Machine-learning estimates, not calculations

When I41/amd Sn(101) on Fm-3m ZrC(100) is calculated with ML-estimated r²SCAN+rVV10, the work of separation per unit area is 1.81 J/m². When the Y3TaO7(110) [C2221]/Bi2Te3(0001) [R-3m] interface is calculated with ML-estimated r²SCAN+rVV10, the work of separation per unit area is 0.36 J/m². When the BeAl2O4(101) [Pnma]/LaAlO3(01-12) [R-3c] interface is calculated with ML-estimated r²SCAN+rVV10, the work of separation per unit area is 2.15 J/m². We ran ML-estimated r²SCAN+rVV10 on the TlSbTe2(01-12) [R-3m]/Ag3PSe4(010) [Pmn21] interface and found that its work of separation per unit area is 0.4 J/m².